Neural-network predictions for known or invented materials (not calculations)

We ran ML-r2SCAN+rVV10 on C$_{7}$H$_{3}$N$_{2}$LiO$_{6}$ in P3$_{1}$21, No. 152 and found that its predicted volume deformation potential of the band gap a$_{V}$ is 0.76 eV.

We ran ML-r2SCAN+rVV10 on La5Se5O2 in C2/m and found that its average sound speed v$_{avg}$ is 2.55 km s⁻¹.

When RbCr(BO3)2 in P-1 is calculated with ML-r2SCAN+U, the predicted smallest direct gap is 0.43 eV.

When La$_{2}$ZnSnIr$_{3}$ in P$\bar{4}$m2, No. 115 is calculated with ML-DFT-PBEsol, the electronic density of states at the Fermi level N(E$_{F}$) is 0.502 per eV per atom.

When Sr$_{16}$Y$_{9}$In$_{8}$Ga$_{3}$ in F$\bar{4}$3m, No. 216 is calculated with ML-DFT (r2SCAN), the S-wave velocity V$_{S}$ is 2.09 km s⁻¹.

We ran ML-DFT (r2SCAN) on Y$_{12}$Hf$_{3}$Zn$_{5}$Ru$_{3}$ in C2/c, No. 15 and found that its reflectance (λ = 450 nm) is 50.1 %.

We ran ML-DFT (r2SCAN) on MgZr2Pd9 in P4/mmm and found that its solar absorptance α$_{s}$ (opaque) is 44.2 %.

When Sn$_{2}$CrO$_{4}$ in P2$_{1}$/c, No. 14 is calculated with ML-r2SCAN+U, the band-gap shift per unit pressure is -76 meV/GPa.